# Predictions of a model fitted to DFT for real and hypothetical materials (not simulated directly)

| Compound | Space group | Method | Result |
|---|---|---|---|
| FrCoF6 | No. 2 | ML-HSE06 hybrid DFT | electronic part of the relative permittivity (εel) 2.60 |
| PrYSe3 | Cmcm | ML-r2SCAN and r2SCAN+rVV10 | electronic part of the relative permittivity (εel) 7.70 |
| CsAuSiS3 | No. 12 | ML-HSE06 hybrid DFT | electronic part of the relative permittivity (εel) 4.01 |
| Li3Sc7S12 | No. 12 | ML-r2SCAN meta-GGA | optical dielectric constant calculated with r2SCAN 6.45 |
| NaGaCr2O8 | No. 12 | ML-HSE06 hybrid DFT | electronic part of the relative permittivity (εel) 3.39 |
| LuGa2Al(BO3)4 | C2 | ML-HSE06 hybrid DFT | electronic part of the relative permittivity (εel) 3.18 |
| WVO3 | No. 148 | ML-HSE06, on the structure from r2SCAN+U | high-frequency dielectric constant (HSE06) 8.2 |
| Al8AuP7 | No. 216 | ML-r2SCAN meta-GGA | optical dielectric constant calculated with r2SCAN 9.9 |